Rough figures, taken from calculations and perturbed at random.

Our approximate PBE0 estimate of the (2-/3-) charge transition level below the CBM for Hf on Al's site next to interstitial O in α-Al2O3 (R-3c) (remark: the host may rearrange around Hf_Al–O_i(-2); the host may rearrange around Hf_Al–O_i(-3); at or just beyond a band edge in HSE06) is about -0.2 eV.
Approximate HSE | B on Si's site next to P on Si's site in HfSiO4 (I41/amd) | (+/0) charge transition level below the CBM | about 6.27 eV
Property: (0/-) charge transition level below the CBM; system: the beryllium–magnesium complex (Be(Si)–Mg(Si)) in 4H-silicon carbide (P63mc); approximate HSE value: 3.0 eV.
For reference, the approximate HSE (2+/+) charge transition level below the CBM for S on N's site next to Ti on Al's site in wurtzite AlN (P63mc) is 3.25 eV.
Estimated (-/2-) charge transition level below the CBM for the carbon–magnesium complex (C(N)–Mg(Al)) in AlN (aluminum nitride) (approximate HSE): about 2.8 eV.
The approximate HSE number for the (0/-) charge transition level below the CBM of the lithium–tin complex (Li(Ga)–Sn(Ga)) in β-gallium oxide is about 2.93 eV.
The approximate HSE prediction for the (4+/3+) charge transition level below the CBM of the sulfur–sulfur complex (S(C)–S(C)) in 4H-silicon carbide (remark: S_C–S_C(+4) may not be converged) is 1.58 eV.
Estimated (+/-) charge transition level below the CBM for the bromine–vacancy complex (Br(Te)–V(Cd)) in CdTe (cadmium telluride) (approximate HSE): about 1.59 eV.
Result for beryllium-site boron (B(Be)) in wurtzite beryllium oxide (P63mc), approximate HSE level, (+/-) charge transition level below the CBM: about 2.32 eV.
Applied to the magnesium–vacancy complex (Mg(B)–V(B)) in cubic BN (boron nitride) (F-43m) (remark: Mg_B–v_B(+1) can rearrange into a lower defect; the host may rearrange around Mg_B–v_B(+1); Mg_B–v_B(0) can rearrange into a lower defect; Mg_B–v_B can rearrange into a lower defect), approximate HSE gives the (+/0) charge transition level below the CBM as about 5.77 eV.
In the approximate HSE description of the magnesium–copper complex (Mg(Al)–Cu(i)) in α-alumina (R-3c) (remark: Mg_Al–Cu_i(+2) can rearrange into a lower defect; Mg_Al–Cu_i can rearrange into a lower defect), the (2+/+) charge transition level below the CBM is 6.93 eV.
What does approximate HSE give for the (0/2-) charge transition level below the CBM of Ca on La's site next to Mg on Al's site in rhombohedral LaAlO3 (R-3c)? 5.19 eV.
Approximate HSE predicts the (2+/0) charge transition level below the CBM for the antimony–hydrogen complex (Sb(Si)–H(i)) in Si (silicon) to be 0.90 eV.
Going by approximate HSE, the (+/0) charge transition level below the CBM for S on C's site next to Si on C's site in 4H-SiC (P63mc) should be 0.7 eV.
